# Machine-learning estimates

ML-r2SCAN+rVV10 with HSE06 band edges gives Ag(111) [Fm3̄m] deposited on KAs(001) [P2₁2₁2₁] (remark: this method failed a lab check) an electron barrier of 0.89 eV.
ML-r2SCAN+rVV10 predicts that LiZnCdAlTe₄ (space group No. 82) has a shear modulus of 16.5 GPa.
ML-r2SCAN+rVV10 predicts that Hg₃H₂As₂O₈ (space group No. 15) has a shear modulus of 17.2 GPa.
ML-r2SCAN+rVV10 predicts that a neutral Se vacancy (V_Se) in SrLaAuTe₂Se (space group No. 63) (μ_Se at the Se-rich limit) has a formation energy of 3.02 eV.
ML-r2SCAN+U predicts that Cu3ZnGe2O8 (space group P43212) has a shear modulus of 62 GPa.
ML-r2SCAN gives a-HfO₂-TiO₂-SiO₂ (molar ratio 54:40:6) (remark: a learned potential made the glass) a static dielectric constant of 20.9.
ML-r2SCAN gives a (0001)-oriented surface of β-TeO₃ a surface energy of 1.67 J/m2.
ML-r2SCAN+rVV10 gives F-43m InAs(110) on C2/m SrBi2O4(100) (remark: this method failed a lab check) a work of separation of 0.35 J/m².
ML-r2SCAN+rVV10 with HSE06 band edges predicts that Au(111) [Fm3̄m] deposited on As₂Te₃(001) [C2/m] (remark: this method failed a lab check) has an electron barrier of 0.22 eV.
ML-r2SCAN gives MgIn3GeP5 (space group C2221) a shear modulus of 34.6 GPa.
ML-r2SCAN+rVV10 with HSE06 band edges predicts that the rock salt-structured MgO(110)/Os(0001) interface has an electron barrier of 3.18 eV.
ML-r2SCAN+rVV10 with HSE06 band edges gives single-layer ZrS₂ on an Ag(110) electrode (remark: this method failed a lab check) an electron barrier of 0.29 eV.
ML-r2SCAN on a learned potential's paths gives Pd vacancy migration in TiPd₈ (space group No. 139) (path: the easiest) a migration barrier of 0.94 eV.
ML-r2SCAN gives a-Si₀.₅₇Ca₀.₄₃O₁.₂N₀.₂₅ (remark: a learned potential made the glass) a static dielectric constant of 9.2.
ML-r2SCAN+rVV10 gives (NH4)4La(NO3)Cl6 (space group R32) a hole mass of 5.3 m_e.
ML-HSE06 + SOC gives the ZnCdSe (Zn fraction 0.375)/InAlP (In fraction 0.8125) heterojunction grown on CdSe(001) (remark: this method failed a lab check) an electron barrier from the first layer into the second of 0.28 eV.